Q: What does ML-r2SCAN give for Ca3ScP3 in Cmce?
A: The width of the largest phonon bandgap is 9 cm-1.

Task: estimate the ML-r2SCAN result for orthorhombic HgCuO2 in Pna2_1, orthorhombic.
Answer: width of the largest phonon bandgap 47 cm-1

Q: What does ML-r2SCAN+U give for K2CrCl3F in Immm?
A: The width of the largest phonon bandgap is 58 cm-1.

Q: What does ML-r2SCAN give for orthorhombic Al5Se6(BSe3) in Cmc2_1, orthorhombic?
A: The width of the largest phonon bandgap is 181 cm-1.

Task: estimate the ML-r2SCAN+rVV10 result for orthorhombic MgY2Se4 in Cmcm, orthorhombic.
Answer: width of the largest phonon bandgap 6 cm-1

Q: What does ML-r2SCAN give for FrUO2(NO3)3 in R-3c?
A: The width of the largest phonon bandgap is 418 cm-1.

Task: estimate the ML-r2SCAN result for rhombohedral Hf9Si3H8C10O28 in R3m, rhombohedral.
Answer: width of the largest phonon bandgap 1479 cm-1

Task: estimate the ML-r2SCAN result for rhombohedral ScBa3 in R-3m, rhombohedral.
Answer: width of the largest phonon bandgap 24 cm-1

Task: estimate the ML-r2SCAN+rVV10 result for monoclinic FeSb2Se4 in C2/m, monoclinic.
Answer: width of the largest phonon bandgap 3 cm-1

Q: What does ML-r2SCAN+U give for Ba2ScMoO6 in P21/c?
A: The width of the largest phonon bandgap is 75 cm-1.

Task: estimate the ML-r2SCAN result for cubic Mg2RuH6 in Fm-3m, cubic.
Answer: width of the largest phonon bandgap 733 cm-1

Q: What does ML-r2SCAN give for monoclinic SrCuGe2O6 in P2_1/c, monoclinic?
A: The width of the largest phonon bandgap is 81 cm-1.

Q: What does ML-r2SCAN+U give for MgP2O6 in C2/c?
A: The width of the largest phonon bandgap is 106 cm-1.

Task: estimate the ML-r2SCAN+rVV10 result for RbBeAuS2 in Pcca.
Answer: width of the largest phonon bandgap 96 cm-1

Task: estimate the ML-r2SCAN result for orthorhombic Sr3Ni in Pnma, orthorhombic.
Answer: width of the largest phonon bandgap 9 cm-1

Task: estimate the ML-r2SCAN+U result for Mg2Sc3V3CrO14 in R3m.
Answer: width of the largest phonon bandgap 9 cm-1

Task: estimate the ML-r2SCAN result for orthorhombic FeZnRhO4 in Imma, orthorhombic.
Answer: width of the largest phonon bandgap 5 cm-1

Q: What does ML-r2SCAN+rVV10 give for orthorhombic CsTbSnS4 in P2_12_12_1, orthorhombic?
A: The width of the largest phonon bandgap is 51 cm-1.

Q: What does ML-r2SCAN give for monoclinic BaSrAs2O8 in P2_1/c, monoclinic?
A: The width of the largest phonon bandgap is 254 cm-1.

Task: estimate the ML-r2SCAN+U result for orthorhombic MgMnBaO4 in Pnma, orthorhombic.
Answer: width of the largest phonon bandgap 9 cm-1

Q: What does ML-r2SCAN give for CuCo2F8 in C2/m?
A: The width of the largest phonon bandgap is 9 cm-1.

Q: What does ML-r2SCAN+rVV10 give for tetragonal AgInSiTe4 in I-4, tetragonal?
A: The width of the largest phonon bandgap is 141 cm-1.

Task: estimate the ML-r2SCAN result for monoclinic LaSc3(BO3)4 in C2, monoclinic.
Answer: width of the largest phonon bandgap 203 cm-1

Task: estimate the ML-r2SCAN result for trigonal Y6Al2GeS14 in P3, trigonal.
Answer: width of the largest phonon bandgap 46 cm-1

Q: What does ML-r2SCAN+rVV10 give for Mg6S7 in P21/m?
A: The width of the largest phonon bandgap is 3 cm-1.

Q: What does ML-r2SCAN+rVV10 give for cubic Zn3HgTe4 in P-43m, cubic?
A: The width of the largest phonon bandgap is 8 cm-1.

Task: estimate the ML-r2SCAN result for monoclinic ZrMoWO8 in C2/m, monoclinic.
Answer: width of the largest phonon bandgap 194 cm-1

Task: estimate the ML-r2SCAN result for orthorhombic Ag2MgSiS4 in Pmn2_1, orthorhombic.
Answer: width of the largest phonon bandgap 67 cm-1

Q: What does ML-r2SCAN give for trigonal Co4Ru4S11 in P3, trigonal?
A: The width of the largest phonon bandgap is 17 cm-1.

Task: estimate the ML-r2SCAN result for orthorhombic Y2Pt9Al in Cmmm, orthorhombic.
Answer: width of the largest phonon bandgap 42 cm-1

Task: estimate the ML-r2SCAN result for monoclinic NaMgZn2InS5 in P2_1/m, monoclinic.
Answer: width of the largest phonon bandgap 3 cm-1

Task: estimate the ML-r2SCAN+U result for Ba3MnS2F10 in P-3m1.
Answer: width of the largest phonon bandgap 43 cm-1